Li2Sr3CuAs3 (space group Cmcm) by ML-r2SCAN+rVV10 => bulk modulus 49.0 GPa
orthorhombic C8H20N2O2Sn (space group Aea2, orthorhombic) by ML-r2SCAN+rVV10 => bulk modulus 11.5 GPa